# Learned estimates of DFT results for real and hypothetical materials (not calculations)

ML-DFT-PBEsol predicts that the N5Ti4Y(100) surface (space group C2/m) has a surface formation energy of 1.25 J/m2.
ML-DFT-r2SCAN predicts that the Mn2NiO6Tl2(10-11) surface (space group R-3) has a surface formation energy of 0.58 J/m2.
ML-DFT-r2SCAN gives the Pt3ZnZr2(0001) surface (space group P-3) a surface formation energy of 1.50 J/m2.
ML-DFT-r2SCAN predicts that the Fe2Ge4Ho3LaMo8(010) surface (space group P1) has a surface formation energy of 1.63 J/m2.